Estimated by a model fitted to DFT

Formula	Space group	Case	Theory	Remark	Result
InGaZnO4	P2/m	Al at a site normally held by Zn immediately neighbouring Na substituting for Zn, an ordered alloy	estimated HSE06	shallow levels aren't counted	transition level above valence band (+1/0) 0.1 eV
ZB GaAs	-	interstitial K with Si on the Ga sublattice as its nearest neighbour	ML-estimated HSE06	shallow levels aren't counted	position of the +2/0 level above the VBM 1.23 eV